Estimates from a network trained on simulations for materials that may not exist (not first-principles results).

| Formula | Theory | Remark | Conduction band offset (Cd₀.₅₆₂₅Mg₀.₄₃₇₅S₀.₆₈₇₅Te₀.₃₁₂₅ relative to GaAs₀.₄₃₇₅P₀.₅₆₂₅) [eV] |
|---|---|---|---|
| interface of GaAs₁₋ₓPₓ (x = 0.5625) with Cd₀.₅₆₂₅Mg₀.₄₃₇₅S₀.₆₈₇₅Te₀.₃₁₂₅ (substrate: InP(001)) | ML-HSE06 with spin–orbit coupling | this method failed a lab check | 0.0 |